Properties predicted by machine learning for possibly hypothetical materials (not simulated directly).

Within ML-r²SCAN+rVV10, TiLiIrNd (F-43m) is found to have a bulk modulus of 99 GPa.
Y3Si2B12 (Cmmm) was studied in ML-DFT-r2SCAN, where its bulk modulus equals 161 GPa.
Within ML-DFT-r2SCAN, MoIrRuO7 (Imm2) is found to have a bulk modulus of 195 GPa.
Within ML-DFT-r2SCAN, Ge3Zn4Sn2Si2 (Immm) is found to have a bulk modulus of 67 GPa.